{"formula": "La4RhSn8", "sg": "Pmm2", "xc": "ML-r2SCAN meta-GGA", "intraband plasma frequency [eV]": 3.12}